Rough figures, taken from calculations and perturbed at random

approximate HSE gives a pair made of tungsten incorporated on the hafnium sublattice and the oxygen self-interstitial in m-HfO₂ (remark: W_Hf–O_i(-2) is lower with its parts further apart) a double acceptor level (2−/1−) above Ev of 4.68 eV.